Estimated by a model fitted to DFT

Crystal  Theory  Remark  Work of separation W<sub>sep</sub> [J m-2]
SiS<sub>2</sub>(110) with a cubic TaN(100) overlayer  ML-predicted r2SCAN+rVV10  this method failed a lab check: work of separation  0.47
Ca<sub>3</sub>AsN(110) with a TmAu(111) overlayer  ML-predicted r2SCAN+rVV10  this method failed a lab check: work of separation  1.69
Fd-3m ZnCr2O4(100) on F-43m CdSe(100)  ML-predicted r2SCAN+rVV10  -  1.78
Ac(110) with a FePt(100) overlayer  ML-predicted r2SCAN+rVV10  -  3.16
Zr(0001) on CaTiO<sub>3</sub>(100) (orthorhombic perovskite type)  ML-predicted r2SCAN+rVV10  this method failed a lab check: a work of adhesion's change between two substrates  2.37
K<sub>2</sub>Se<sub>3</sub>(110) with a NdSb(100) overlayer  ML-predicted r2SCAN+rVV10  this method failed a lab check: work of separation  0.59
SrHCl(001) with a NiMnSb(100) overlayer  ML-predicted r2SCAN+rVV10  this method failed a lab check: work of separation  0.7
Ibam Ti6Ge5(010) on I-42d ZnGeP2(110)  ML-predicted r2SCAN+rVV10  this method failed a lab check: work of separation  1.79
BaMg<sub>2</sub>As<sub>2</sub>(0001) with a hexagonal NbN(10-11) overlayer  ML-predicted r2SCAN+rVV10  this method failed a lab check: work of separation  2.24
LaRh(010) with an YGe<sub>3</sub>(001) overlayer  ML-predicted r2SCAN+rVV10  -  1.79
Cr<sub>3</sub>C<sub>2</sub>(001) with a LaPd<sub>3</sub>(110) overlayer  ML-predicted r2SCAN+rVV10  -  3.32
triclinic HfZrO<sub>4</sub>(001) [baddeleyite (001)] with an In(001) overlayer  ML-predicted r2SCAN+rVV10  this method failed a lab check: work of separation  0.58
LuPd(110) with a TiSi<sub>2</sub>(010) (Cmcm) overlayer  ML-predicted r2SCAN+rVV10  -  2.88
MgH<sub>2</sub>(100) with a V<sub>2</sub>AlC(10-10) overlayer  ML-predicted r2SCAN+rVV10  this method failed a lab check: work of separation  1.39
I-43m Pd16S7(110) on Fm-3m HgPo(110)  ML-predicted r2SCAN+rVV10  -  2.11
AuSn(10-10) with a Sr(10-11) overlayer  ML-predicted r2SCAN+rVV10  -  2.09
MoSe<sub>2</sub>(0001) with a Rh(110) overlayer  ML-predicted r2SCAN+rVV10  this method failed a lab check: work of separation  1.48
Ir<sub>2</sub>P(100) with a TiN(100) overlayer  ML-predicted r2SCAN+rVV10  -  3.04
Cmc21 BaMgF4(010) on P-4m2 InGaP2(001) [zincblende (100)]  ML-predicted r2SCAN+rVV10  -  0.42
LiCl(100) with a Mo<sub>2</sub>C(101) overlayer  ML-predicted r2SCAN+rVV10  this method failed a lab check: work of separation  0.89
Fm-3m LaSe(100) on P6/mmm HfB2(10-11)  ML-predicted r2SCAN+rVV10  -  1.62
Pnnm NiSb2(101) on Fm-3m Mg2Sn(110)  ML-predicted r2SCAN+rVV10  this method failed a lab check: work of separation  1.07
P63/mmc ZrNi3(10-10) on R-3m As(0001)  ML-predicted r2SCAN+rVV10  -  2.13
P(010) with a Ta<sub>2</sub>Ni(110) overlayer  ML-predicted r2SCAN+rVV10  this method failed a lab check: work of separation  3.71